Machine-learning estimates for known or invented materials (not first-principles results):

ML-r²SCAN+U and HSE06 gives NH4Fe(SO4)2·2H2O (space group P1) an absolute hydrostatic piezoelectric constant dh of 4.43 pC/N.